Within ML-HSE06 hybrid DFT, Ba₃ZnTaNbO₉ (C2/m, monoclinic) is found to have a high-frequency dielectric constant of 4.36.

Within an ML model of a dielectric-dependent hybrid + SOC, Y0.5Bi0.5ScO3/Ba0.5Sr0.5TiO3 on KTaO3(001) (remark: this method failed a lab check) is found to have a conduction band offset of the second layer with respect to the first layer of -1.60 eV.

Sr6Mn(CN2)2N3 (P21212) was studied in ML-HSE06 hybrid DFT, where its estimated band-gap energy equals 1.79 eV.

Sn₂MoAu₂ intermetallic (Cmmm, orthorhombic) was studied in ML-r2SCAN meta-GGA, where its plasma frequency ωp equals 5.00 eV.

Within ML-r2SCAN meta-GGA, the a-ZrO₂–largely disordered LaMo interface (remark: a learned potential made the glass) is found to have an ideal work of separation with unrelaxed surfaces of 4.01 J/m².

Within ML-r2SCAN meta-GGA, dilute-limit Ta incorporation in Al (I4₁/amd, tetragonal) is found to have a solution energy relative to the elemental solute of -0.62 eV.

Within ML-r2SCAN+rVV10, AgCuMoCdTe4 (I-4) is found to have an estimated band-gap energy of 0.00 eV.

Within ML-HSE06, on the structure from r2SCAN+U, the magnesium titanium vanadium oxide MgTiVO₄ (P4₁22, tetragonal) is found to have a high-frequency dielectric constant of 4.98.

Si(111) contacted by Sc₃RuC₄, with Zn segregated at the interface was studied in ML-r2SCAN meta-GGA, where its interface energy per unit area equals 0.30 J/m².

Within ML-r2SCAN+rVV10 with HSE06 band edges, an I4/mmm WSi₂(001) contact to F4̄3m AlSb(110), fit 2 (remark: this method failed a lab check) is found to have an n-type SBH of 0.96 eV.

a-Al₀.₆₃Si₀.₃₇O₀.₈₀₈N₀.₅₈₅ was studied in ML-r2SCAN meta-GGA (remark: a learned potential made the glass), where its static relative permittivity εr equals 8.5.

P63/mmc Nb2GaC(0001) on P-62m CaAgP(10-10) was studied in ML-r2SCAN+rVV10 with HSE06 band edges (remark: this method failed a lab check), where its n-type SBH equals -0.13 eV.